Surrogate-model predictions

Task: estimate the ML-predicted HSE06 result for Sn substituting for Ge with La substituting for Ge as its nearest neighbour in rutile GeO2 (remark: shallow levels aren't counted).
Answer: transition level for 0/-1 relative to the VBM 0.93 eV

Task: estimate the ML-HSE06 result for the Fe_La-Fe_i pair in hexagonal La2O3 (space group P-3m1) (remark: shallow levels aren't counted).
Answer: distance of the -1/-2 level below the conduction band 0.57 eV

Task: estimate the ML-predicted HSE06 result for a calcium atom occupying a hafnium site paired with a potassium atom occupying a hafnium site in baddeleyite-type HfO2 (remark: shallow levels aren't counted).
Answer: ε(-3/-5) − E_V 2.62 eV

Task: estimate the ML-HSE06 result for a nearest-neighbor pair of substitutional Si on the B sublattice and substitutional N on the B sublattice in bulk hexagonal BN (remark: shallow levels aren't counted).
Answer: transition level above valence band (0/-1) 3.94 eV